PbF2 (110)/SiGe (110) heterostructure
functional: ML-r²SCAN+rVV10 with HSE06 band edges
conduction band offset of PbF2 with respect to SiGe: 0.87 eV

Ag7 Au2 Sr15 Y7 (No. 115)
functional: ML-r²SCAN
interband contribution to ε2 at 1 eV: 29.0

Ca1 F7 W1 (No. 11)
functional: ML-HSE06
below-gap reflectance: 0.0459

Ge1 In5 V2 (No. 41)
functional: ML-r²SCAN
net magnetization: 0.000 μ_B/atom

Ag1 Ge1 Hf1 O5 (No. 15)
functional: ML-r²SCAN
m* (hole polaron): 9.0 m_0

Fm-3m Li2O(111) on F-43m AlSb(110)
functional: ML-r²SCAN+rVV10
potential step due to the interface dipole: -2.07 eV

amorphous Fe61B24Ta15
functional: ML-r²SCAN
remark: a learned potential made the glass
mean nearest-neighbour bond distance: 2.511 Å

C6H16Cl2N2Pd (No. 9)
functional: ML-r²SCAN+rVV10 shifted to the HSE06 gap
direct absorption coefficient at 589 nm: 0.0 per μm

Cu6 Mg1 Nb1 (No. 200)
functional: ML-r²SCAN
magnetic ordering temperature in the mean-field approximation: 63 K

BaMnAg2In (I-4m2)
functional: ML-r²SCAN
longitudinal sound velocity vL: 3.21 km/s

Ga(SeO3)Cl (Pbca)
functional: ML-HSE06
predicted smallest direct band-gap energy Eg,dir: 5.62 eV

As3 Eu3 Ga1 (No. 64)
functional: ML-r²SCAN+rVV10
interband contribution to ε2 at 1.25 eV: 5.74